Machine-learning estimates for materials that may not exist

Crystal; Symmetry; Case; Functional; Result
MgCo; #221; -; ML-r2SCAN meta-GGA; Debye temperature of the mean phonon frequency 407 K
Zr3Si3Ni7Ge9B2; #166; -; ML-r2SCAN meta-GGA; Poisson ratio 0.272
Cc Cu2SnS3(010) on P63mc GaN(11-20); -; -; ML-r2SCAN+rVV10 with HSE06 band edges; conduction offset (film less substrate) -0.98 eV
Rb2TeF6; #225; -; ML-r2SCAN+rVV10; Young's modulus 22.2 GPa
MgCd2Se3; #44; -; ML-r2SCAN+rVV10; zero point energy 27.3 meV/atom
Ca2Y4TiSnO12; #81; -; ML-r2SCAN meta-GGA; Young's modulus 159 GPa
MgErCu(GeO4)2F2; #2; calculated at 300 K; ML-r2SCAN+U; isochoric heat capacity 2.65 MJ/(m³ K)
ZnV4O11; #2; -; ML-r2SCAN meta-GGA; longitudinal sound speed 5.61 km/s
AlGeAsO6; #102; -; ML-r2SCAN meta-GGA; reflectance below the gap 0.106
MgZnTeS; #160; -; ML-r2SCAN+rVV10 and r2SCAN; total infrared intensity 1134 km/mol
LaAu2InGe; P4/nmm; -; ML-r2SCAN meta-GGA; resistivity times mean free path along worst axis 19.6 ×10⁻¹⁶ Ω m²
copper cadmium germanium sulfide; #7; calculated at 300 K; ML-r2SCAN meta-GGA; lattice thermal conductivity (c) 4.1 W/(m K)